Approximate values from a learned model for materials that may not exist:

orthorhombic AuIn3Se2 [Fmmm]
functional: ML-DFT (r2SCAN)
minimum Drude plasma frequency over polarization directions: 3.24 eV